BaZn3Ga3SbRh4 (P6_3/mmc) was studied in ML-r2SCAN, where its shear modulus equals 41.7 GPa.